Surrogate-model predictions

According to ML-predicted HSE, a vanadium interstitial defect complexed with a Hf vacancy in monoclinic HfO$_2$ (P2$_1$/c) (remark: shallow levels aren't counted) has a (-/+) transition level above the valence band of 1.72 eV.

According to ML-estimated r2SCAN, mobile interstitial W, q = +1 in SiC (P63mc) (4H) has a migration energy of 2.44 eV.

At the ML-HSE06 level, Lu replacing an Al atom next to a Fe interstitial in wurtzite AlN shows a binding energy at E_F = mid-gap of 0.27 eV.

According to ML-estimated HSE06, an empty In lattice site immediately neighbouring Se occupying one O site in InGaZnO4 (P2/m) (an ordered alloy) (remark: shallow levels aren't counted) has an energy of the +4/+3 transition above the valence band top of 0.33 eV.

At the surrogate HSE06 level, Mg on Al's site next to interstitial Na in θ-Al2O3 (C2/m) (remark: shallow levels aren't counted) shows a +1/0 level, VBM-referenced of 0.15 eV.

At the ML-HSE06 level, O on Zr's site next to Ti on Zr's site in monoclinic ZrO2 (remark: shallow levels aren't counted) shows a +2/+1 thermodynamic level (from VBM) of 1.07 eV.

At the ML-predicted HSE06 level, a C atom occupying a N site beside Ag at a Si site in Si2N2O (Cmc21) shows a defect-pair binding energy for Ag_Si(-2) + C_N(-1) → Ag_Si–C_N(-3) of -0.61 eV.

At the ML-predicted HSE06 level, an interstitial F atom adjacent to Be substituting for Si in alpha-quartz SiO2 (P3221) shows a complex binding energy with E_F at the valence band's top of 1.44 eV.